{"formula": "Ba4Ra2Te2AsI5", "sg": "P-3m1", "xc": "ML-r2SCAN+rVV10 shifted to the HSE06 gap", "coefficient of direct absorption for 589 nm light [per μm]": 0.0}
{"formula": "CdY2SnO6", "sg": "R3", "xc": "ML-r2SCAN shifted to the HSE06 gap", "coefficient of direct absorption for 589 nm light [per μm]": 0.0}
{"formula": "BaSr2ZnFe2F14", "sg": "P-1", "xc": "ML-r2SCAN+U shifted to the HSE06 gap", "coefficient of direct absorption for 589 nm light [per μm]": 0.0}
{"formula": "C22H20N4O6", "sg": "P-1", "xc": "ML-r2SCAN+rVV10 shifted to the HSE06 gap", "coefficient of direct absorption for 589 nm light [per μm]": 0.0}
{"formula": "CsTa2Mn4VO15", "sg": "Pmn21", "xc": "ML-r2SCAN+U shifted to the HSE06 gap", "coefficient of direct absorption for 589 nm light [per μm]": 0.0}
{"formula": "Cu2GeO3", "sg": "Pnma", "xc": "ML-r2SCAN shifted to the HSE06 gap", "coefficient of direct absorption for 589 nm light [per μm]": 1.4}
{"formula": "La2SiO4(HfN2)", "sg": "P-1", "xc": "ML-r2SCAN shifted to the HSE06 gap", "coefficient of direct absorption for 589 nm light [per μm]": 0.0}
{"formula": "Cr8AsAu3Se2O19", "sg": "P4/m", "xc": "ML-r2SCAN+U shifted to the HSE06 gap", "coefficient of direct absorption for 589 nm light [per μm]": 0.0}